Properties predicted by machine learning for known or invented materials (not simulated directly):

[ML-r²SCAN and r²SCAN+rVV10] C15H17FN2O2 (space group No. 2): electronic permittivity = 2.81
[ML-DFT (r2SCAN)] TiV4O12 (space group P-1): electronic permittivity = 5.34
[ML-DFT (r2SCAN)] LiAc(SO4)2 (space group No. 164): electronic permittivity = 2.55
[ML-hybrid DFT (HSE06)] LiIn3Ti2O9 (space group No. 14): electronic permittivity = 4.52
[ML-DFT (r2SCAN)] Cu2(SO4)3 (space group R-3): electronic permittivity = 8.4
[ML-DFT (r2SCAN)] Sr2MgZrS5 (space group No. 36): electronic permittivity = 5.67
[ML-DFT (r2SCAN)] K2NaPuO5 (space group No. 71): electronic permittivity by r2SCAN = 3.53
[ML-DFT (r2SCAN)] C6O3N6 (space group P212121): electronic permittivity = 2.78
[ML-r²SCAN and r²SCAN+rVV10] SiSeF8 (space group No. 216): electronic permittivity = 2.03
[ML-DFT (r2SCAN)] Ca5Ge2N6 (space group No. 12): electronic permittivity by r2SCAN = 5.10
[ML-hybrid DFT (HSE06)] In2SnS4 (space group P2/m): electronic permittivity = 8.8
[ML-DFT (r2SCAN)] MgWO4·H2O (space group No. 14): electronic permittivity by r2SCAN = 2.74
[ML-hybrid DFT (HSE06)] Cr2MnIO8 (space group No. 65): electronic permittivity = 5.74
[ML-DFT (r2SCAN)] palladium pyrophosphate (space group No. 187): electronic permittivity by r2SCAN = 4.08
[ML-r²SCAN+U and HSE06] Fe2O2(TeO3) (space group No. 18): electronic permittivity = 4.96
[ML-DFT (r2SCAN)] SrZn2P2 (space group No. 139): electronic permittivity = 10.3
[ML-DFT (r2SCAN)] Li8YTm7Te16 (space group No. 31): electronic permittivity = 7.03
[ML-r²SCAN and r²SCAN+rVV10] yttrium(III) bromide (space group No. 12): electronic permittivity = 3.27
[ML-r²SCAN+U and HSE06] MgCrSiNi6O11 (space group No. 2): electronic permittivity = 4.67
[ML-hybrid DFT (HSE06)] Sr2ZnBiP (space group No. 36): electronic permittivity = 9.8
[ML-r²SCANh] Li2W2O7 (space group Cmc21): electronic permittivity = 4.21
[ML-DFT (r2SCAN)] CaSnV2O8 (space group No. 15): electronic permittivity = 3.74
[ML-hybrid DFT (HSE06)] Nd8NiCr7O24 (space group No. 2): electronic permittivity = 5.26
[ML-DFT (r2SCAN)] Sr3Zn2Si2N6 (space group P-1): electronic permittivity = 5.01
[ML-DFT (r2SCAN)] Ba2SrYRhO6 (space group No. 2): electronic permittivity = 4.65
[ML-DFT (r2SCAN)] LuInHg4As3I5 (space group No. 38): electronic permittivity by r2SCAN = 6.98
[ML-DFT (r2SCAN)] K4Si7Ru3O22 (space group Cc): electronic permittivity by r2SCAN = 3.82
[ML-r²SCAN and r²SCAN+rVV10] LaCu3Te3 (space group R-3): electronic permittivity = 12.0
[ML-DFT (r2SCAN)] Nb7Cr4ReS32 (space group No. 1): electronic permittivity by r2SCAN = 9.3
[ML-r²SCANh] Ba3Bi2O6 (space group No. 139): electronic permittivity = 5.24
[ML-hybrid DFT (HSE06)] YIF2 (space group No. 164): electronic permittivity = 3.34
[ML-HSE06+D3] IrSBr (space group No. 160): electronic permittivity = 7.84